Surrogate-model predictions for real and hypothetical materials (not calculations)

With an ML model of the study of adsorption in HSE06+D4 (starting from r2SCAN+rVV10's structures), we obtain for a (010) slab of Sc5Si2Bi2 [Cmce] an adsorption energy of S by HSE06+D4 of -2.82 eV.